CaAl₂–AlN(0001̄) interface by ML-DFT (r2SCAN) → interface energy 1.6 J/m²
NbH₂–6H-SiC(0001̄) interface by ML-DFT (r2SCAN) → interface energy 1.2 J/m²